# Surrogate-model predictions for possibly hypothetical materials (not simulated directly)

Crystal  Space group  System  Method  Remark  Result
B15.6In12.1Si10.2O62 glass  -  -  ML-DFT-r2SCAN  a learned potential made the glass  ε_s 7.32
amorphous Si71Al29 oxynitride with 56% N  -  -  ML-r2SCAN with HSE06's shift  a learned potential made the glass; this method failed a lab check  predicted Tauc-plot optical bandgap 5.06 eV
film of cubic MgAu(100) on tetragonal Mo2B(101)  -  -  ML-r2SCAN+rVV10  this method failed a lab check  work of separation per unit area 3.15 J/m²
CuCd3F8  C2/m  (111) surface  ML-r2SCAN+U  -  surface energy per unit area 0.47 J/m²
BiIr2KMo3Sb2  R3m, no. 160  -  ML-r2SCAN+rVV10  -  predicted band gap 0.00 eV
F8Na6Sn  Fm-3m, no. 225  -  ML-r2SCAN+U  without LO-TO splitting  ω_max(Γ) 380 cm^-1
ZrNCl monolayer in contact with ZrSiSe  -  -  ML-r2SCAN+rVV10 with HSE06 band edges  this method failed a lab check  n-SBH 0.37 eV
Mg3S10Si2Zr3  Cmc2_1, no. 36  -  ML-DFT-r2SCAN  -  B_0 62 GPa